Machine-learning estimates for materials that may not exist:

ML-r²SCAN and HSE06 predicts that RuTiAs3O11 in P-43m, no. 215 has a vibrational part of the static dielectric constant of 6.2.
ML-DFT-r2SCAN predicts that YGaB2S2O4 in R-3, no. 148 has a vibrational part of the static dielectric constant of 6.5.